Predictions of a model fitted to DFT for materials that may not exist (not calculations)

At the ML-r2SCAN level, ErSi on β-Ga2O3(001) shows an interface energy of -3.49 J/m².
According to ML-HSE06 + SOC, the interface of GaAs0.375P0.25Sb0.375 with Si0.5Ge0.40625Sn0.09375, pseudomorphic on GaAs(001) (remark: this method failed a lab check) has an electron barrier from the first layer into the second of -0.29 eV.
According to ML-HSE06, Sc2TiO5 [P21/c] has an estimated band gap of 5.04 eV.
According to ML-r2SCAN, Cu2MnSiSe2S2 [Pc, #7] (temperature: 300) has a mean lattice thermal conductivity with one isotope of each element at 300 K by the Boltzmann equation in r2SCAN of 3.04 W/(m K).
According to ML-r2SCAN, SrCrYO4 [Pnma, #62] has an estimated band gap of 2.33 eV.
According to ML-r2SCAN+rVV10, amorphous Sb66Se22Te12 (remark: a learned potential made the glass) has a density of 5.88 g/cm³.
At the ML-r2SCAN level, amorphous Ta34Ge26Zr21Ti19 oxide (remark: a learned potential made the glass) shows a static dielectric constant of 16.1.
At the ML model of the study of adsorption in HSE06 (starting from r2SCAN's structures) level, the (111) surface plane of Cu6HfO8 [Fm-3m, #225] shows an adsorption energy of H by HSE06 of -1.50 eV.
According to an ML model of a dielectric-dependent hybrid + SOC, the interface of β-Al0.25In0.5Ga1.25O3 with β-AlIn0.25Ga0.75O3, pseudomorphic on β-Al0.75Ga1.25O3(001) (remark: this method failed a lab check) has an electron barrier from the first layer into the second of 0.80 eV.
At the ML-r2SCAN with HSE06 band edges level, VRh on Ga2AsSb(001) (remark: this method failed a lab check) shows an electron barrier of 0.15 eV.
At the ML-r2SCAN level, a neutral N-site vacancy (V_N) in ScTi2N3 [Immm, #71] (in the nitrogen-rich limit) shows a formation energy of 3.42 eV.
At the ML-r2SCAN level, ordered LiBr0.75Cl0.25 [Pmn21, #31] (remark: without LO-TO splitting) shows a highest zone-center phonon of 400 cm⁻¹.